Crystal & Functional & Estimated bandgap of the second layer [eV] \\
\hline
In0.125Al0.875As0.25Sb0.75/InAs0.6875P0.3125 on Al0.4375Ga0.5625Sb(001) & ML-HSE06 + spin-orbit coupling & 0.42 \\
In0.3125Ga0.6875As/InAs heterojunction, strained to InAs (110) & ML-HSE06 + spin-orbit coupling & 0.29 \\
In0.625Al0.25Ga0.125As/In0.75Ga0.25As0.625P0.375 heterojunction, strained to InP (110) & ML-HSE06 + spin-orbit coupling & 0.8 \\
AlAs0.5625Sb0.4375/Cd0.375Mg0.625S0.9375Se0.0625 heterojunction, strained to InP (001) & ML-HSE06 + spin-orbit coupling & 3.1 \\
In0.1875Al0.75Ga0.0625As/Al0.3125Ga0.6875P0.625Sb0.375 on GaAs(001) & ML-HSE06 + spin-orbit coupling & 1.4 \\
InAs/In0.3125Al0.6875As0.125Sb0.875 on InAs0.75Sb0.25(001) & ML-HSE06 + spin-orbit coupling & 1.3 \\
In0.125Al0.4375Ga0.4375As/In0.3125Al0.6875As on InAs0.0625P0.9375(110) & ML-HSE06 + spin-orbit coupling & 1.6 \\
Zn0.3125Cd0.6875Te/Zn0.1875Cd0.4375Mg0.375Te heterojunction, strained to CdTe (001) & ML-HSE06 + spin-orbit coupling & 1.9 \\
Si0.5Ge0.4375Sn0.0625/Ge heterojunction, strained to Si (110) & ML-HSE06 + spin-orbit coupling & 0.34 \\
AlAs/In0.3125Al0.6875As0.75Sb0.25 heterojunction, strained to Zn0.52Cd0.48Se (001) & ML-HSE06 + spin-orbit coupling & 1.5 \\
GaAs0.375Sb0.625/In0.3125Ga0.6875As heterojunction, strained to InAs (001) & ML-HSE06 + spin-orbit coupling & 0.28 \\
Al0.5625Ga0.4375As/In0.125Al0.875As heterojunction, strained to GaAs (110) & ML-HSE06 + spin-orbit coupling & 1.8 \\